Surrogate-model predictions

Calculations on a Zr–Sc defect pair (Zr_{Ga}–Sc_{Ga}) in wurtzite gallium(III) nitride (P6_3mc) with estimated HSE yield a binding energy (positive if they attract) (Fermi level at the conduction band's bottom) of 0.09 eV.
Calculations on interstitial Re (Re_{i}) diffusion in orthorhombic disilicon dinitride oxide (Cmc2_1) (+2 charge state) with surrogate r²SCAN yield a migration barrier of 0.79 eV.
Calculations on interstitial Mn (Mn_{i}) diffusion in rutile titania (P4_2/mnm) (+2 charge state) with ML-estimated r²SCAN yield a migration barrier of 1.07 eV.
With surrogate HSE, we obtain for a F–Cl defect pair (F_{i}–Cl_{i}) in monoclinic zirconium oxide (remark: shallow levels aren't counted) a transition level above valence band (+1/0) of 1.54 eV.
Calculations on a S–O defect pair (S_{O}–O_{Al}) in alpha-aluminium oxide with ML-estimated HSE yield a binding energy (positive if they attract) (O_Al(+1) + S_O(0) → O_Al–S_O(+1)) of 2.7 eV.
Calculations on interstitial Cu (Cu_{i}) diffusion in zinc blende boron nitride (F-43m) (+2 charge state) with surrogate r²SCAN yield a migration barrier of 0.96 eV.
Calculations on Al on La's site next to As on La's site in rhombohedral LaAlO3 (R-3c) with ML-estimated HSE (remark: shallow levels aren't counted) yield a transition level above valence band (0/-2) of 3.84 eV.
Calculations on an O–Mg defect pair (O_{i}–Mg_{C}) in 4H-silicon carbide with ML-estimated HSE (remark: shallow levels aren't counted) yield a transition level above valence band (+1/0) of 1.12 eV.
With ML-estimated r²SCAN, we obtain for Au migration by the vacancy mechanism in Pt (Fm-3m) (fcc, on Pt's site, paired with a vacancy of Pt) a migration barrier of 1.41 eV.
With surrogate HSE, we obtain for a Mn–Cl defect pair (Mn_{i}–Cl_{O}) in beta-gallia (C2/m) a binding energy (positive if they attract) (between neutral defects) of -0.09 eV.
With surrogate HSE, we obtain for a Be–As defect pair (Be_{i}–As_{Te}) in zinc blende ZnTe a binding energy (positive if they attract) (As_Te(-1) + Be_i(+2) → As_Te–Be_i(+1)) of 1.22 eV.
Calculations on a Se–Ag defect pair (Se_{O}–Ag_{Ge}) in rutile germanium oxide (P4_2/mnm) with ML-estimated HSE yield a binding energy (positive if they attract) (Ag_Ge(0) + Se_O(+2) → Ag_Ge–Se_O(+2)) of 3.35 eV.